ML estimates for possibly hypothetical materials:

Im-3m Ta(100) on P-42m AgIn5Se8(001) was studied in ML-r2SCAN+rVV10 (remark: this method failed a lab check), where its work of separation equals 3.1 J m-2. O<sub>i</sub> diffusion in AlGa<sub>3</sub>Sn<sub>4</sub>O<sub>14</sub> (space group Pnn2, no. 34) (ion charge: -2, path: the easiest) was studied in ML-r2SCAN on a learned potential's paths, where its diffusion energy barrier equals 1.1 eV.